Within ML-HSE06, Pb2TiO(SeO3)2ClF (#4) is found to have a below-gap reflectance of 0.115.

Within ML-PBEsol, Nb4O5 (P42/nmc) is found to have a cell volume per atom of 11.7 A^3/atom.

Within ML-r2SCAN, Cr2VBO6 (#119) is found to have a me* along c of 6.2 m_e.

Within ML-r2SCAN, La2ZnGa4Al3 (#115) is found to have a width of the energy range where the principal components of Re ε differ in sign of 0.000 eV.